Learned estimates of DFT results (not calculations)

ML-r²SCAN run on CsBeN (space group P63/mmc), (11-24) surface finished: E_surf = 0.27 J m-2
ML-r2SCAN+U run on lanthanum samarium zirconium oxide (LaSmZr₂O₇) (space group Imma), (101) surface plane finished: E_surf = 1.24 J m-2
ML-r²SCAN run on intermetallic AlCo₂₁Ru₇Au₄ (space group P6̄m2), (112̄2) surface plane finished: E_surf = 2.05 J m-2
ML-r2SCAN+rVV10 run on cesium barium tantalum phosphide (Cs₅BaTaP₄) (space group Cc), (111) surface plane finished: E_surf = 0.32 J m-2
ML-r²SCAN run on Mg₂CdSeO₆ (space group R3), (011̄2) surface plane finished: E_surf = 1.13 J m-2
ML-r²SCAN run on Ta5Nb5In2Sb2C8 (space group P-1), (001) surface finished: E_surf = 0.25 J m-2
ML-r2SCAN+rVV10 run on MgV3Se4 (space group P-43m), (100) surface finished: E_surf = 0.55 J m-2
ML-r²SCAN run on intermetallic CoGaSn (space group F4̄3m), (311) surface plane finished: E_surf = 1.11 J m-2